formula, symmetry, method, result
CsUTlOsClO6, P21/m, ML-DFT (r2SCAN), reflectance below the gap 0.130
zirconium manganese iron germanide ZrMnFeGe2, I-4m2, ML-DFT (r2SCAN), Debye temperature 392 K